| Crystal | Space group | Method | Debye temperature TD [K] |
|---|---|---|---|
| Ni2Te3O8 | C2/c | ML-r2SCAN+U | 350 |